Values estimated by a neural network for materials that may not exist (not calculations).

Br6 Hf1 K1 Na1 in P3̄1c by ML-HSE06 → predicted band gap 4.70 eV
Mg1 O12 Si1 W3 in Pna2₁ by ML-HSE06 → predicted band gap 3.98 eV
Au2 Cd1 F12 in C2/c by ML-GW (G0W0 from r2SCAN) → predicted band gap 5.63 eV
Al3 Ge1 P5 Zn1 in I4̄2d by ML-HSE06 → predicted band gap 2.00 eV
Ba2Sc2Be2SiSe9 in I-42m by ML-HSE06 → predicted band gap 2.35 eV
Cu6 O4 Zn1 in I222 by ML-HSE06 → predicted band gap 1.81 eV
CuCePu2Se4 in P2/m by ML-HSE06 → predicted band gap 0.40 eV
Mo15 O64 Po8 Se1 in Cm by ML-HSE06 → predicted band gap 3.22 eV